| Compound | Method | Remark | Result |
|---|---|---|---|
| amorphous La84Al7Zr6Hf3 oxide | ML-r2SCAN+rVV10 | a learned potential made the glass | gravimetric density 6.14 g/cm³ |
| non-crystalline LaSiMgOx (La:Si:Mg = 45:39:16) | ML-r2SCAN meta-GGA | a learned potential made the glass | predicted band gap (tail states included) 4.44 eV |